Surrogate-model predictions

{"compound": "corundum Al₂O₃", "system": "diffusion of aluminum-site lithium via aluminum vacancies, q = -5", "method": "surrogate HSE", "migration barrier [eV]": 2.16}
{"compound": "monoclinic HfO2", "space_group": "P21/c", "system": "Sn on Hf's site next to interstitial C", "method": "estimated HSE", "remark": "shallow levels aren't counted", "trap level Et − Ev (+2/+1) [eV]": 2.96}
{"compound": "4H-SiC", "space_group": "P63mc", "system": "As on Si's site next to Mo on Si's site", "method": "surrogate HSE", "binding energy of the complex for As_Si[+1] + Mo_Si[-1] + e⁻ -> (As_Si–Mo_Si)[-1] (energy cost of separating the pair) [eV]": 0.51}
{"compound": "diamond cubic Si", "space_group": "Fd-3m", "system": "Ge on Si's site next to interstitial Mn", "method": "surrogate HSE", "remark": "shallow levels aren't counted", "trap level Et − Ev (+2/+1) [eV]": 0.34}